Task: estimate the ML-DFT (r2SCAN) result for Sr2MgTi4Sn3 in P-4m2.
Answer: 66 component of the elastic stiffness tensor in Voigt notation 45 GPa

Q: What does ML-DFT (r2SCAN) give for tetragonal ScRh6Ga in P4/mmm?
A: The 66 component of the elastic stiffness tensor in Voigt notation is 113 GPa.

Task: estimate the ML-DFT (r2SCAN) result for Y4NiRh in C2/c.
Answer: 66 component of the elastic stiffness tensor in Voigt notation 20 GPa

Q: What does ML-DFT (r2SCAN) give for orthorhombic YIrGeSi in Cmcm?
A: The 66 component of the elastic stiffness tensor in Voigt notation is 44 GPa.

Task: estimate the ML-r2SCAN+U result for triclinic Sr12Ge6O23 in P-1.
Answer: 66 component of the elastic stiffness tensor in Voigt notation 41 GPa

Q: What does ML-DFT (r2SCAN) give for orthorhombic La2Sc3NiAs6 in Pmn21?
A: The 66 component of the elastic stiffness tensor in Voigt notation is 50 GPa.

Q: What does ML-DFT (r2SCAN) give for orthorhombic Y3PC3 in Cmcm?
A: The 66 component of the elastic stiffness tensor in Voigt notation is 61 GPa.

Q: What does ML-DFT (r2SCAN) give for monoclinic V2WCr2As4 in C2/m?
A: The 66 component of the elastic stiffness tensor in Voigt notation is 94 GPa.